Surrogate-model predictions

Formula  Space group  Case  Theory  Result
rhombohedral YOF  -  vacancy-mediated Ti_Y (V_Y partner) with charge -2  ML-HSE06  migration enthalpy 3.1 eV
NiSi2  Fm-3m  Ti hopping via vacancies, fluorite-type, on Si's site, paired with a vacancy of Si  ML-predicted r2SCAN  migration barrier 1.8 eV
ZrO2  -  mobile interstitial Sb with charge -1, tetragonal  surrogate r2SCAN  activation energy for migration 0.91 eV
Cu2O  Pn-3m  In migration by the interstitial mechanism, cuprite, charge +3  ML-estimated HSE06  diffusion barrier 0.58 eV
CdTe  F-43m  interstitial Mn, q = +3, zinc-blende  ML-predicted r2SCAN  migration energy 0.73 eV
hafnon, HfSiO4  -  Br_i^+3  surrogate HSE06  migration energy 1.32 eV
α-quartz GeO2  -  interstitial vanadium diffusion, q=+1  surrogate hybrid DFT (HSE06)  migration barrier 0.97 eV
TiO2  -  Sb(i) in charge state -1, anatase  ML-estimated HSE06  migration barrier 1.04 eV
fluorite CaF2  -  Cr on interstitial sites [+2]  surrogate HSE06  energy barrier for diffusion (excluding formation) 1.79 eV
Si2N2O  Cmc21  interstitial Ga atom in the -1 charge state, orthorhombic  surrogate r2SCAN  migration barrier 0.79 eV
4H-SiC  -  diffusing Ti interstitials with charge +4  ML-HSE06  energy barrier for diffusion (excluding formation) 2.42 eV
Al2O3  C2/m  vacancy-mediated W_Al (V_Al partner), q = 0, θ-phase  estimated r2SCAN  migration barrier 3.02 eV
rock-salt MgO  -  interstitial Co atom carrying total charge +2  surrogate r2SCAN  activation energy for migration 0.57 eV
C  -  interstitial Ag atom carrying total charge +1, diamond-cubic  ML-r2SCAN  hopping barrier for long-range diffusion 2.48 eV
SrTiO3  -  diffusing F interstitials [-1], tetragonal  ML-estimated r2SCAN  hopping barrier for long-range diffusion 1.05 eV
bixbyite In2O3  -  interstitially diffusing N, q = +1  ML-predicted HSE06  migration enthalpy 1.8 eV